Estimates, from a fitted model

ML-estimated thermal conductivity κ [W m⁻¹ K⁻¹]
LaMnSO is 2.75
YbGd3In3FeO12 is 2.88
Na1.6Li0.4Se is 2.94
Cs2CuRhCl7 is 0.65
HfVSn (F-43m, no. 216) is 5.2
MgTl3Br11 is 0.334
Mn2GeO5 is 4.02
In0.9Al0.1N is 26.2
CdSnP1.44As0.56 is 3.88
Li3BiSeS2 is 0.79
GePbS2 is 0.84
Ag3GeAs7 is 1.02
PtF2 is 9.1
Fe5P2O10 is 2.95
Ag0.6Li0.4F (Fm-3m, no. 225) is 1.39
SrSc2F4 is 2.32